Neural-network predictions for real and hypothetical materials.

We ran ML-DD-RSH-CAM on a tin-for-indium substitution (Sn_In) in Ba2InGaO5 in Imma (remark: further charges may be stable) and found that its donor level (0/+) above Ev is 4.09 eV. When Pd3Te2 (010) [Cmcm]/barium disilicate (100) [Pnma] is calculated with ML-r2SCAN+rVV10 (remark: this method failed a lab check), the ideal work of separation (W_sep) is 0.49 J m⁻². When a pair of Co_Pd and Pd_Co antisite defects in NbCoPd in Cmm2 (charge: 0) is calculated with ML-r²SCAN, the swap energy ΔE_swap for two nearby atoms is 0.10 eV. When gallium nitride (000-1) contacted by ZrGa2 is calculated with ML-r2SCAN with HSE06 band edges (remark: this method failed a lab check), the n-type SBH is 0.71 eV. We ran ML-r²SCAN on Ca6Fe3Si3N4O9 in Pna21 and found that its enthalpy of formation is -2.31 eV atom⁻¹. When vanadium (110) bonded to thortveitite-structured yttrium disilicate (111) is calculated with ML-r2SCAN+rVV10 (remark: this method failed a lab check), the separation work is 1.89 J m⁻². When cadmium sulfide (0001) contacted by vanadium digermanide is calculated with ML-r2SCAN with HSE06 band edges (remark: this method failed a lab check), the n-type SBH is 0.02 eV. When CdZr4(PO4)6 in R-3 is calculated with ML-r²SCAN, the εs is 10.0.